Neural-network predictions for materials that may not exist (not first-principles results):

Calculations on a LaPb3/CdSe(0001) Schottky contact with ML-r2SCAN meta-GGA yield a specific interface energy γ_i of -0.90 J/m2.
Calculations on the Y3SbO7 (011) surface in Cmcm, #63 (from the bulk band edges) with ML-HSE06 hybrid DFT yield a VBM depth below vacuum of 7.09 eV.
With ML-r2SCAN meta-GGA, we obtain for K2Pb(PO4)2 in P-3 an estimated band gap E_g of 2.65 eV.
With ML-r2SCAN meta-GGA, we obtain for SrIr2Al3 in Cmcm, #63 a bulk modulus K of 113 GPa.